Approximate values from a learned model for possibly hypothetical materials

Q: What does ML-HSE06 with spin–orbit coupling give for InxGa1−xP (x = 0.125)/ZnxMg1−xSe (x = 0.1875) (substrate: InP(001)) (remark: this method failed a lab check)?
A: The conduction band offset E_c(Zn0.1875Mg0.8125Se) − E_c(In0.125Ga0.875P) is 0.46 eV.

Task: estimate the ML-HSE06 with spin–orbit coupling result for InxGa1−xAs (x = 0.875)/InxAl1−xSb (x = 0.0625) (substrate: In0.375Al0.625As(001)) (remark: this method failed a lab check).
Answer: conduction band offset E_c(In0.0625Al0.9375Sb) − E_c(In0.875Ga0.125As) 0.91 eV

Task: estimate the ML-HSE06 with spin–orbit coupling result for GaAs/InxGa1−xP (x = 0.75) (substrate: InP(110)) (remark: this method failed a lab check).
Answer: conduction band offset E_c(In0.75Ga0.25P) − E_c(GaAs) 0.23 eV

Task: estimate the ML-HSE06 with spin–orbit coupling result for CdSe/AlSb (substrate: ZnTe(001)) (remark: this method failed a lab check).
Answer: conduction band offset E_c(AlSb) − E_c(CdSe) 1.29 eV